Within ML-r2SCAN+rVV10 with HSE06 band edges, cubic Si(111) on cubic SrF₂(111), coincidence cell 2 is found to have a valence-band edge of Si above that of SrF₂ of 5.80 eV.

Within ML-r2SCAN+rVV10 with HSE06 band edges, P-4m2 AlInP2(100) [zincblende (110)] on Fd-3m Ge(110), fit 2 is found to have a valence-band edge of AlInP₂ above that of Ge of -1.30 eV.

Within ML-r2SCAN+rVV10 with HSE06 band edges, cubic CaS(100) on hexagonal AlN(112̄0), coincidence cell 2 is found to have a valence-band edge of CaS above that of AlN of 0.54 eV.

Within ML-r2SCAN+rVV10 with HSE06 band edges, P-3m1 MgO2H2(0001) on P63mc BeO(10-10) is found to have a valence-band edge of MgO₂H₂ above that of BeO of 1.32 eV.

Within ML-r2SCAN+rVV10 with HSE06 band edges, Fm-3m HfO2(110) on P42/mnm NiF2(110), fit 4 is found to have a valence-band edge of HfO₂ above that of NiF₂ of 0.69 eV.

orthorhombic BiInO₃(110) on CdSb-type ZnAs(010) was studied in ML-r2SCAN+rVV10 with HSE06 band edges, where its valence-band edge of BiInO₃ above that of ZnAs equals -2.15 eV.

Within ML-r2SCAN+rVV10 with HSE06 band edges, hexagonal Sr₃GaN₃(0001) on tetragonal CdZnTe₂(112) [zincblende (110)] is found to have a valence-band edge of Sr₃GaN₃ above that of CdZnTe₂ of -0.64 eV.

orthorhombic YF₃(010) on hexagonal SrIn₂P₂(0001) was studied in ML-r2SCAN+rVV10 with HSE06 band edges, where its valence-band edge of YF₃ above that of SrIn₂P₂ equals -6.54 eV.